Estimated by a model fitted to DFT

| Crystal | Symmetry | System | Functional | Migration barrier [eV] |
|---|---|---|---|---|
| cuprite Cu2O | - | diffusion of interstitial bromine, q=-1 | surrogate DFT (r2SCAN) | 0.53 |
| bcc Nb | - | vacancy-assisted diffusion of substitutional vanadium on niobium sites | ML-DFT (r2SCAN) | 1.07 |
| GaAs | F-43m | I migration by the vacancy mechanism, zinc-blende, on As's site, paired with a vacancy of As, charge +1 | ML-predicted DFT (r2SCAN) | 2.92 |
| diamond-cubic C | - | diffusion of interstitial nickel, q=+1 | surrogate DFT (r2SCAN) | 0.4 |